Surrogate-model predictions

{"compound": "θ-Al2O3", "system": "interstitial Al atom with one C atom in place of a host O atom as its nearest neighbour", "method": "ML-estimated HSE06", "remark": "shallow levels aren't counted", "transition level above valence band (+5/+3) [eV]": 0.89}